Output of a DFT surrogate for possibly hypothetical materials:

Calculations on monoclinic KBiO2 (C2/c) (for T = 300 K) with ML-DFT-r2SCAN yield a thermal-conductivity-weighted median phonon group velocity of 1.82 km s⁻¹.